Machine-learning estimates for known or invented materials:

With ML-r²SCAN+rVV10 with HSE06 band edges, we obtain for interstitial antimony in tetragonal silver antimony telluride (space group I4̄2d) (remark: further charges may be stable) a donor level (1+/0) below E_c of 0.30 eV.
Calculations on interstitial aluminum in monoclinic aluminum selenide (space group Cc) with ML-r²SCAN with HSE06 band edges (remark: further charges may be stable) yield a donor level (1+/0) below E_c of 0.63 eV.